A fitted model's guesses for materials that may not exist (not simulated directly):

- rhombohedral Sr3MoO6 (space group R-3): ML-r2SCAN+U and HSE06 ε(0) 14.3
- monoclinic BaAg2SnF8 (space group P2/m): ML-r2SCAN ε(0) 8.4
- orthorhombic La3AgO5 (space group Pnma): ML-r2SCAN ε(0) 19.3
- trigonal CsTl3(TeO3)2I6 (space group P-3m1): ML-r2SCAN+U and HSE06 ε(0) 16.9
- trigonal AgZnRhF6 (space group P-31c): ML-r2SCAN+U and HSE06 ε(0) 5.48
- cubic Ca6TiO8 (space group Fm-3m): ML-r2SCAN ε(0) 14.7
- orthorhombic Mg3Al6Te6Se4S2 (space group Cmc2_1): ML-r2SCAN and r2SCAN+rVV10 ε(0) 8.1
- CsErSe2 (space group Pmm2): ML-PBE0 ε(0) 11.7
- rhombohedral calcium magnesium carbonate (space group R-3): ML-r2SCAN+U and HSE06 ε(0) 7.2
- CaMnAlMoF10 (space group C2/c): ML-r2SCAN+U, with HSE06's ε∞ ε(0) 6.17
- triclinic Lu2FeTiO6 (space group P-1): ML-r2SCAN and HSE06 ε(0) 22.4
- In2GaAs3 (space group I-4m2): ML-r2SCAN and r2SCAN+rVV10 ε(0) 15.7
- tetragonal MgInCrO4 (space group P4_122): ML-r2SCAN+U and HSE06 ε(0) 8.9
- orthorhombic NiP3O9 (space group Pbcm): ML-PBEsol+U ε(0) 6.7
- monoclinic Mg4AlGaSe6S (space group C2/c): ML-r2SCAN and r2SCAN+rVV10 ε(0) 9.2
- monoclinic BiFeIn2S6 (space group C2/c): ML-r2SCAN and r2SCAN+rVV10 ε(0) 21.2